Estimated by a model fitted to DFT

formula & theory & interface separation energy [J/m^2] \\
\hline
ZrSi₂(010) on top of Ta₂Si(112) & ML-r2SCAN+rVV10 & 3.84 \\